Properties predicted by machine learning for real and hypothetical materials.

monoclinic lanthanum tantalate (space group P2/c), P interstitial (P_i) by an ML model of the study of a defect (r2SCAN, against HSE06's band edges) (remark: further charges may be stable) -> formation energy of the defect with the Fermi level at mid-gap, under growth conditions that favour it 2.99 eV
tetragonal copper aluminum sulfide (space group I-42d), Ni at the Cu position (Ni_Cu), under the most favorable growth conditions for the defect by ML-r2SCAN with HSE06 band edges (remark: further charges may be stable) -> energy of defect formation with the Fermi level at the gap centre 0.36 eV